crystalline Co3Ag on amorphous Al2O3 was studied in ML-r²SCAN (remark: a learned potential made the glass), where its rigid work of separation equals 0.94 J m-2.
Within ML-r²SCAN, the largely disordered HfMo/Al<sub>2</sub>O<sub>3</sub> interface, with 2 O/nm² at the interface (remark: a learned potential made the glass) is found to have a rigid work of separation of 3.49 J m-2.
Within ML-r²SCAN, the crystalline Cu<sub>3</sub>Ni/Al<sub>2</sub>O<sub>3</sub> interface, with 4.5 O/nm² at the interface (remark: a learned potential made the glass) is found to have a rigid work of separation of 2.09 J m-2.
the crystalline Zr<sub>3</sub>Nb/SiO<sub>2</sub> interface was studied in ML-r²SCAN (remark: a learned potential made the glass), where its rigid work of separation equals 3.28 J m-2.
Within ML-r²SCAN, the crystalline AlVC<sub>2</sub>/ZrO<sub>2</sub> interface, with 7 O/nm² at the interface (remark: a learned potential made the glass) is found to have a rigid work of separation of 3.54 J m-2.
Within ML-r²SCAN, the Mo<sub>3</sub>Pd/HfO<sub>2</sub> interface (remark: a learned potential made the glass) is found to have a rigid work of separation of 2.21 J m-2.
Within ML-r²SCAN, the Al<sub>3</sub>Tc/Al<sub>2</sub>O<sub>3</sub> interface, with 4.5 O/nm² at the interface (remark: a learned potential made the glass) is found to have a rigid work of separation of 2.53 J m-2.
Within ML-r²SCAN, the crystalline PtNb/Al<sub>2</sub>O<sub>3</sub> interface, with 4.5 O/nm² at the interface (remark: a learned potential made the glass) is found to have a rigid work of separation of 2.72 J m-2.
the CoZr/HfO<sub>2</sub> interface was studied in ML-r²SCAN (remark: a learned potential made the glass), where its rigid work of separation equals 3.34 J m-2.
Within ML-r²SCAN, the MgMo/Al<sub>2</sub>O<sub>3</sub> interface (remark: a learned potential made the glass) is found to have a rigid work of separation of 1.62 J m-2.
the crystalline Ni<sub>3</sub>W/HfO<sub>2</sub> interface was studied in ML-r²SCAN (remark: a learned potential made the glass), where its rigid work of separation equals 2.40 J m-2.
the CaCo/ZrO<sub>2</sub> interface, with 4.5 O/nm² at the interface was studied in ML-r²SCAN (remark: a learned potential made the glass), where its rigid work of separation equals 3.15 J m-2.
the MoSi/ZrO<sub>2</sub> interface was studied in ML-r²SCAN (remark: a learned potential made the glass), where its rigid work of separation equals 1.63 J m-2.
the Sb<sub>3</sub>Ta/HfO<sub>2</sub> interface, with 7 O/nm² at the interface was studied in ML-r²SCAN (remark: a learned potential made the glass), where its rigid work of separation equals 2.28 J m-2.
Within ML-r²SCAN, the crystalline VBa/ZrO<sub>2</sub> interface, with 7 O/nm² at the interface (remark: a learned potential made the glass) is found to have a rigid work of separation of 2.95 J m-2.
Within ML-r²SCAN, the PdRh/ZrO<sub>2</sub> interface (remark: a learned potential made the glass) is found to have a rigid work of separation of 1.44 J m-2.
the MgPd/Al<sub>2</sub>O<sub>3</sub> interface was studied in ML-r²SCAN (remark: a learned potential made the glass), where its rigid work of separation equals 1.63 J m-2.
Within ML-r²SCAN, the AlTc/Al<sub>2</sub>O<sub>3</sub> interface (remark: a learned potential made the glass) is found to have a rigid work of separation of 1.80 J m-2.
Within ML-r²SCAN, Mo3Ga on amorphous ZrO2 with 4.5 O/nm² between them (remark: a learned potential made the glass) is found to have a rigid work of separation of 2.89 J m-2.
Within ML-r²SCAN, the Al<sub>3</sub>Co/HfSiO<sub>4</sub> interface, with 2 O/nm² at the interface (remark: a learned potential made the glass) is found to have a rigid work of separation of 1.47 J m-2.
Within ML-r²SCAN, Mo3Sb on amorphous Al2O3 (remark: a learned potential made the glass) is found to have a rigid work of separation of 0.56 J m-2.
the GaTi/ZrO<sub>2</sub> interface, with 2 O/nm² at the interface was studied in ML-r²SCAN (remark: a learned potential made the glass), where its rigid work of separation equals 3.31 J m-2.
Within ML-r²SCAN, the crystalline Nb<sub>3</sub>HfC<sub>4</sub>/Al<sub>2</sub>O<sub>3</sub> interface (remark: a learned potential made the glass) is found to have a rigid work of separation of 1.28 J m-2.
the W<sub>3</sub>Zn/ZrO<sub>2</sub> interface was studied in ML-r²SCAN (remark: a learned potential made the glass), where its rigid work of separation equals 2.01 J m-2.